{"compound": "Pcca BiGaO3(100) covered by Fd-3m La2Zr2O7(110), lattice match 2", "method": "ML-r2SCAN+rVV10 with HSE06 band edges", "valence band offset of the film with respect to the substrate [eV]": -0.53}
{"compound": "monoclinic RbNaMgBr2Cl2", "space_group": "P2_1/c", "method": "ML-r2SCAN meta-GGA", "estimated band gap [eV]": 4.98}
{"compound": "orthorhombic SrGeO2S", "space_group": "Cmcm", "system": "(110) slab", "method": "ML-r2SCAN meta-GGA", "ionization potential (IP) [eV]": 5.73}
{"compound": "rhombohedral GeB6CAs6", "space_group": "R3m", "method": "ML-r2SCAN+rVV10, quasi-harmonic to first order", "mean linear thermal expansion coefficient at 300 K from r2SCAN [10⁻⁶/K]": 4.0}
{"compound": "Fm-3m TmN(100) covered by Pm-3m ScF3(100)", "method": "ML-r2SCAN+rVV10 with HSE06 band edges", "remark": "4f levels left out", "valence band offset of the film with respect to the substrate [eV]": -6.48}
{"compound": "C2SO4F4", "space_group": "P21/c", "system": "(110) surface", "method": "ML-r2SCAN meta-GGA", "ionization potential (IP) [eV]": 8.84}
{"compound": "amorphous Y37Si32Al31 oxide", "method": "ML-r2SCAN meta-GGA", "remark": "a learned potential made the glass", "formation energy [eV/atom]": -3.33}
{"compound": "Bi2Sb2S3Se3", "space_group": "R3m", "system": "at 300 K", "method": "ML-r2SCAN+rVV10", "kL (no isotope scattering) [W/m·K]": 1.58}